monolayer Bi₂Te₃ in contact with TiS₂ / ML-r2SCAN+rVV10 with HSE06 band edges (remark: this method failed a lab check) / barrier height ΦBn: 0.45 eV